ML-r2SCAN+rVV10 predicts that non-crystalline Ta-As (9 at.% As, balance Ta) (remark: a learned potential made the glass) has a material density of 15.36 g cm⁻³. ML-r2SCAN+rVV10 gives a film of SrIn2P2(10-12) on AgAlSe2(103), fit 3 (remark: this method failed a lab check) a separation work of 1.19 J/m². ML-r2SCAN predicts that BaAl2N2 (space group P21/c) (remark: without LO-TO splitting) has a highest phonon wavenumber at q = 0 (without LO–TO splitting) of 728 cm^-1. ML-r2SCAN+rVV10 predicts that a film of GaAs(110) on hexagonal BN(0001), fit 2 (remark: this method failed a lab check) has a separation work of 0.26 J/m². ML-r2SCAN+rVV10 with HSE06 band edges predicts that Pt2ZrTiO6(100) [I4mm] [perovskite (110)] with a Si(110) overlayer, fit 2 has a valence band discontinuity ΔEv (positive if higher in the film) of 0.85 eV. ML-r2SCAN gives AcLa7Al7GaO24 (space group P2_1/c) an electronic contribution to the dielectric constant of 4.24. ML-HSE06 predicts that glassy Te-Ga-S-Si (23 at.% Ga, 14 at.% S and 7 at.% Si, balance Te) (remark: a learned potential made the glass) has a predicted electronic gap not counting tail states of 1.58 eV. ML-r2SCAN+rVV10 gives an isolated Cu solute atom in bismuth (space group R-3m) a solution enthalpy referenced to the pure solute element of 1.65 eV.